Compound & Space group & Theory & Remark & Estimated absorption onset relative to the band gap [eV] \\
\hline
Ba₄ZnCd₃ReTc₃F₂₈ & #2 & ML-r2SCAN+U shifted to the HSE06 gap & - & 0.433 \\
AgPdPtO₄ & #74 & ML-r2SCAN shifted to the HSE06 gap & - & 0.255 \\
K₃P & #225 & ML-r2SCAN+rVV10 shifted to the HSE06 gap & - & 0.140 \\
Cr2Te2PN9O2 & Pm & ML-r2SCAN+rVV10 shifted to the HSE06 gap & - & 0.216 \\
RbNa₁₂Ca₃EuCl₂₁ & #146 & ML-r2SCAN+rVV10 shifted to the HSE06 gap & - & 1.236 \\
BaSr₃Ca₆Al₂W₃O₂₂ & #2 & ML-r2SCAN shifted to the HSE06 gap & - & 0.218 \\
K₂TcI₄Cl₂ & #12 & ML-r2SCAN+rVV10 shifted to the HSE06 gap & - & 0.229 \\
FrRb₃Cd₂Pb₂ & #6 & ML-r2SCAN shifted to the HSE06 gap & - & 0.313 \\
PrCuAsS₃ & #63 & ML-r2SCAN shifted to the HSE06 gap & 4f levels left out & 0.422 \\
Na₂AlO₂F & #59 & ML-r2SCAN shifted to the HSE06 gap & - & 0.651 \\
Ra3La2O5F2 & I4/mmm & ML-r2SCAN+rVV10 shifted to the HSE06 gap & - & 0.747 \\
K₄MgF₆ & #167 & ML-r2SCAN+rVV10 shifted to the HSE06 gap & - & 0.083 \\
La₂W₃O₁₂ & #15 & ML-r2SCAN+U shifted to the HSE06 gap & - & 0.124 \\
ordered K₁.₅Li₀.₅SeO₃ & #164 & ML-r2SCAN shifted to the HSE06 gap & - & 0.166 \\
K9Na3HgBe5F24 & R3 & ML-r2SCAN shifted to the HSE06 gap & - & 0.534 \\
C₃₀H₂₆MgN₄O₄Te₂ & #2 & ML-r2SCAN+rVV10 shifted to the HSE06 gap & - & 0.053 \\
BaTeO₃ & #11 & ML-r2SCAN shifted to the HSE06 gap & - & 0.108 \\
Lu₃Al₃AsRuS₁₀ & #2 & ML-r2SCAN shifted to the HSE06 gap + spin-orbit coupling & - & 0.109 \\
MgScNiSnF₁₃ & #2 & ML-r2SCAN shifted to the HSE06 gap & - & 0.097 \\
Ba₂BiTaSe₆ & #12 & ML-r2SCAN+rVV10 shifted to the HSE06 gap & - & 0.173 \\
K₂Rb₂TiGeF₁₂ & #1 & ML-r2SCAN shifted to the HSE06 gap & - & 0.054 \\
Ra₇Th(BO₃)₆ & #148 & ML-r2SCAN shifted to the HSE06 gap & - & 0.755 \\
C₁₃Cs₆CrO₅ & #2 & ML-r2SCAN+rVV10 shifted to the HSE06 gap & - & 0.093 \\
HgBeO₂ & #33 & ML-r2SCAN shifted to the HSE06 gap & - & 0.248 \\